# Machine-learning estimates for possibly hypothetical materials (not calculations)

| Formula | Space group | Method | Formation energy with spin-orbit coupling [eV/atom] |
|---|---|---|---|
| Ga₃Ni₄Sc₂ | Cmce | ML-DFT (r2SCAN) | -0.55 |